Estimated by a model fitted to DFT

Task: estimate the surrogate r2SCAN+rVV10 result for hexagonal YSi2(11-20) on orthorhombic Ru2Si(001).
Answer: work of separation per unit area 3.44 J/m^2

Q: What does surrogate r2SCAN+rVV10 give for cubic Nb(110) on cubic Ag(111)?
A: The work of separation per unit area is 2.9 J/m^2.

Task: estimate the surrogate r2SCAN+rVV10 result for the AgMg(110)/Y-terminated YB2(11−21) interface (remark: this method has passed no lab check, and failed one on pairs that react).
Answer: interface separation energy 1.54 J/m^2

Q: What does surrogate r2SCAN+rVV10 give for monoclinic InTaO4(010) on orthorhombic YFeO3(110)?
A: The work of separation per unit area is 1.93 J/m^2.